Surrogate-model predictions

cubic GaSb, interstitial copper paired with selenium at the antimony position / ML-estimated hybrid DFT (HSE06) / E_b for Se_Sb^+ + Cu_i^+ → (Se_Sb-Cu_i)^2+ (energy released on pairing): -0.18 eV
cubic InP (F-43m), sodium at the indium position paired with boron at the indium position / ML-estimated hybrid DFT (HSE06) / E_b for neutral pair from neutral constituents (energy released on pairing): 0.43 eV
2H-WSe2, tin at the tungsten position paired with chlorine at the selenium position / ML-predicted hybrid DFT (HSE06) / E_b for Cl_Se^+ + Sn_W^- → (Cl_Se-Sn_W)^0 (energy released on pairing): 0.89 eV
quartz (SiO2) (P3221), interstitial hydrogen paired with aluminum at the silicon position / ML-estimated hybrid DFT (HSE06) / E_b for Al_Si^0 + H_i^+ → (Al_Si-H_i)^+ (energy released on pairing): 0.51 eV
alpha-Al2O3 (R-3c), Sn on Al's site next to interstitial Cu / ML-hybrid DFT (HSE06) / E_b for Fermi level at the valence band maximum (energy released on pairing): -1.39 eV
wurtzite GaN (P63mc), Si on Ga's site next to interstitial Cl / ML-hybrid DFT (HSE06) / E_b for Si_Ga^+ + Cl_i^+ → (Si_Ga-Cl_i)^2+ (energy released on pairing): -0.36 eV
4H-SiC (P63mc), B on Si's site next to interstitial Fe / estimated hybrid DFT (HSE06) / E_b for B_Si^- + Fe_i^+ → (B_Si-Fe_i)^0 (energy released on pairing): 1.43 eV
h-BN (P63/mmc), vacancy on the nitrogen sublattice paired with selenium at the nitrogen position / ML-hybrid DFT (HSE06) / E_b for Se_N^+ + V_N^0 → (Se_N-V_N)^+ (energy released on pairing): 0.96 eV
InGaZnO4 (P2/m), titanium at the gallium position paired with tin at the gallium position, long-range-ordered alloy / ML-estimated hybrid DFT (HSE06) / E_b for neutral pair from neutral constituents (energy released on pairing): -0.29 eV
2H-MoS2 (P63/mmc), sodium at the molybdenum position paired with lutetium at the molybdenum position / ML-estimated hybrid DFT (HSE06) / E_b for Lu_Mo^- + Na_Mo^- + h⁺ → (Lu_Mo-Na_Mo)^- (energy released on pairing): 0.69 eV
baddeleyite-type HfO2, interstitial vanadium paired with interstitial nitrogen / surrogate hybrid DFT (HSE06) / E_b for N_i^3- + vanadium_i^- → (N_i-vanadium_i)^4- (energy released on pairing): 0.02 eV
ordered Hf0.5Zr0.5O2 (Pc), strontium at the hafnium position paired with carbon at the hafnium position, long-range-ordered alloy / estimated hybrid DFT (HSE06) / E_b for neutral pair from neutral constituents (energy released on pairing): 1.98 eV